# Approximate values from a learned model for real and hypothetical materials (not first-principles results)

Compound	Method	Interface energy [J/m²]
4H-SiC(0001) contacted by RhSi	ML-r²SCAN	1.74
PtIn2 on CdS(000-1)	ML-r²SCAN	0.70
Zr2Cu on Ge(110)	ML-r²SCAN	-1.10
HfZn2 on Ge(001)	ML-r²SCAN	0.47
AlSb(001) contacted by ErZn<sub>12</sub>	ML-r²SCAN	0.71
AlGaSb<sub>2</sub>(110) contacted by FeB<sub>4</sub>	ML-r²SCAN	1.38
GaSb(110) contacted by Zr<sub>5</sub>Te<sub>4</sub>	ML-r²SCAN	0.36
Sc3RuC4 on InP(110)	ML-r²SCAN	-0.29
BAs(001) contacted by TiNi	ML-r²SCAN	0.45
InAs(001) contacted by Be<sub>5</sub>Au	ML-r²SCAN	0.85
AlN(10-10) contacted by ZrCu<sub>5</sub>	ML-r²SCAN	1.59
ZnO(000-1) contacted by YAs	ML-r²SCAN	-1.83
SiGe(110) contacted by NiSi	ML-r²SCAN	1.36
AlP(001) contacted by TaRu	ML-r²SCAN	0.70
Fe3Si on 3C-SiC(110)	ML-r²SCAN	3.09
CdZnTe<sub>2</sub>(001) contacted by NbZn<sub>3</sub>	ML-r²SCAN	0.99
O-terminated diamond(110) contacted by LaB<sub>6</sub>	ML-r²SCAN	-2.75
MgB2 on ZnTe(001)	ML-r²SCAN	0.53
CdTe(001) contacted by TiSi<sub>2</sub>	ML-r²SCAN	1.01
InAlAs<sub>2</sub>(110) contacted by Nb<sub>3</sub>Au	ML-r²SCAN	0.74
VSi2 on InP(110)	ML-r²SCAN	1.62
TaIr on CdS(10-10)	ML-r²SCAN	0.99
ScGa3 on β-Ga2O3(-201)	ML-r²SCAN	-1.70
BAs(001) contacted by PdSn<sub>3</sub>	ML-r²SCAN	0.59